{"compound": "Ca3Cd2SnMoBr2O8", "space_group": "P-1", "method": "ML-r2SCAN+rVV10", "phonon cut-off frequency ν_max [cm-1]": 716}
{"compound": "B₄MgN₄O", "space_group": "P1", "method": "ML-r²SCAN", "phonon cut-off frequency ν_max [cm-1]": 1422}
{"compound": "LaO₆RhW", "space_group": "P3̄1c", "method": "ML-r²SCAN", "phonon cut-off frequency ν_max [cm-1]": 759}
{"compound": "PbFCl-type FLaS", "method": "ML-r²SCAN", "phonon cut-off frequency ν_max [cm-1]": 392}
{"compound": "Ag₆Al₂Ga₃InS₁₂", "space_group": "I222", "method": "ML-r²SCAN", "phonon cut-off frequency ν_max [cm-1]": 460}
{"compound": "Au₂Cd₅O₈", "space_group": "I4/mmm", "method": "ML-r²SCAN", "phonon cut-off frequency ν_max [cm-1]": 639}
{"compound": "C19H10ClNO4", "space_group": "Cc", "method": "ML-r2SCAN+rVV10", "phonon cut-off frequency ν_max [cm-1]": 3251}
{"compound": "MgSiAsP", "space_group": "I212121", "method": "ML-r2SCAN+rVV10", "phonon cut-off frequency ν_max [cm-1]": 487}
{"compound": "TlNi2S3", "space_group": "P-3m1", "method": "ML-r2SCAN+rVV10", "phonon cut-off frequency ν_max [cm-1]": 383}
{"compound": "Hf4Co4Ge3P", "space_group": "P-62m", "method": "ML-r²SCAN", "phonon cut-off frequency ν_max [cm-1]": 370}
{"compound": "CaTiO3", "space_group": "R3c", "method": "ML-r²SCAN", "phonon cut-off frequency ν_max [cm-1]": 828}
{"compound": "CdCl₁₂CoMg₂Sr₂", "space_group": "P1̄", "method": "ML-r2SCAN+U", "phonon cut-off frequency ν_max [cm-1]": 335}
{"compound": "Bi3MoO6Cl3", "space_group": "P21/m", "method": "ML-r2SCAN+rVV10", "phonon cut-off frequency ν_max [cm-1]": 896}
{"compound": "Na3Sc3TiS8", "space_group": "R-3m", "method": "ML-r²SCAN", "phonon cut-off frequency ν_max [cm-1]": 375}
{"compound": "FeGaAl2O6", "space_group": "R3", "method": "ML-r2SCAN+U", "phonon cut-off frequency ν_max [cm-1]": 774}
{"compound": "CsHO₄Se", "space_group": "P2₁/c", "method": "ML-r²SCAN", "phonon cut-off frequency ν_max [cm-1]": 2861}
{"compound": "CdO₈TiV₂", "space_group": "Pmn2₁", "method": "ML-r²SCAN", "phonon cut-off frequency ν_max [cm-1]": 1023}
{"compound": "Br₅CaK₂Li", "space_group": "Cmc2₁", "method": "ML-r2SCAN+rVV10", "phonon cut-off frequency ν_max [cm-1]": 381}
{"compound": "CdDyRbSe₃", "space_group": "Cmcm", "method": "ML-r2SCAN+rVV10", "phonon cut-off frequency ν_max [cm-1]": 218}
{"compound": "F₆NaRb₂Sc", "space_group": "I4/m", "method": "ML-r²SCAN", "phonon cut-off frequency ν_max [cm-1]": 561}
{"compound": "BiCuNiSn₅", "space_group": "R3m", "method": "ML-r²SCAN", "phonon cut-off frequency ν_max [cm-1]": 199}
{"compound": "ordered KBa₀.₅Ca₀.₅Sb", "space_group": "Pmc2₁", "method": "ML-r2SCAN+rVV10", "phonon cut-off frequency ν_max [cm-1]": 200}
{"compound": "Ga₃O₁₄Pb₃Si₂Ta", "space_group": "P321", "method": "ML-r²SCAN", "phonon cut-off frequency ν_max [cm-1]": 1026}
{"compound": "C8H6O5Be", "space_group": "C2/c", "method": "ML-r2SCAN+rVV10", "phonon cut-off frequency ν_max [cm-1]": 3419}